Surrogate-model predictions

orthorhombic Si2N2O, first-neighbour pair formed by the V_N defect and an empty N lattice site by estimated HSE06 (remark: shallow levels aren't counted) -> thermodynamic +2/+1 level above the valence band 1.85 eV
beta-Si3N4 (P63/m), C on the Si site next to a Be interstitial by ML-estimated HSE06 (remark: shallow levels aren't counted) -> transition level above valence band (+1/0) 2.41 eV
β-Ga2O3 (C2/m), oxygen vacancy next to interstitial chromium by ML-HSE06 (remark: shallow levels aren't counted) -> +2/+1 thermodynamic level (from VBM) 2.77 eV
4H-SiC (P63mc), complex of Ag replacing a Si atom and S on the Si site by ML-estimated HSE06 (remark: shallow levels aren't counted) -> +2/+1 thermodynamic level (from VBM) 0.08 eV
monoclinic ZrO2 (P21/c), complex of As substituting for Zr and In at a site normally held by Zr at nearest-neighbour separation by ML-predicted HSE06 (remark: shallow levels aren't counted) -> +1/0 ionization level above the VBM 0.52 eV
InGaZnO4 (P2/m), nearest-neighbour pair of substitutional W on the Zn site and the Hf_Ga substitutional defect, an ordered alloy by surrogate HSE06 (remark: shallow levels aren't counted) -> ε(+2/+1) above the valence band maximum 2.92 eV
α-Al2O3, complex of one Na atom in an interstitial position and the Cr interstitial at nearest-neighbour separation by ML-predicted HSE06 (remark: shallow levels aren't counted) -> transition level for +2/+1 relative to the VBM 4.72 eV
wurtzite GaN (P63mc), interstitial Co next to interstitial Mn by ML-predicted HSE06 (remark: shallow levels aren't counted) -> ε(+4/+3) above the valence band maximum 0.8 eV
monoclinic HfO2, Cu_i defect with Se at a site normally held by O as its nearest neighbour by ML-predicted HSE06 (remark: shallow levels aren't counted) -> +6/+4 thermodynamic level (from VBM) 0.73 eV
wurtzite AlN (P63mc), B on Al's site next to Sr on Al's site by ML-HSE06 (remark: shallow levels aren't counted) -> energy of the 0/-1 transition above the valence band top 1.63 eV
fluorite CeO2, Cl on O's site next to Li on Ce's site by estimated HSE06 (remark: shallow levels aren't counted) -> position of the +1/0 level above the VBM 0.96 eV
MgO (Fm-3m), As_O-Na_Mg complex by surrogate HSE06 (remark: shallow levels aren't counted) -> +2/+1 level, VBM-referenced 1.5 eV
germanium, Mn at an interstitial site directly beside N on the Ge sublattice by ML-predicted HSE06 (remark: shallow levels aren't counted) -> transition level above valence band (+1/0) 0.27 eV
zinc-blende CdTe (F-43m), C on Te's site next to Ta on Cd's site by ML-estimated HSE06 (remark: shallow levels aren't counted) -> transition level above valence band (+1/-1) 0.24 eV
zinc-blende GaSb, Ca_Ga-C_i complex by estimated HSE06 (remark: shallow levels aren't counted) -> position of the +1/-1 level above the VBM 0.28 eV
hafnon (HfSiO4), C atom occupying a Si site paired with a Ge_Si substitution by estimated HSE06 (remark: shallow levels aren't counted) -> position of the +2/+1 level above the VBM 0.32 eV